Output of a DFT surrogate.

We ran ML-r2SCAN+rVV10 with HSE06 band edges on 1L-ZrS3/ruthenium(0001) (remark: this method failed a lab check) and found that its electron barrier height is 0.19 eV.
When 1L-BiOCl/niobium nitride (100) is calculated with ML-r2SCAN+rVV10 with HSE06 band edges (remark: this method failed a lab check), the electron barrier height is -0.64 eV.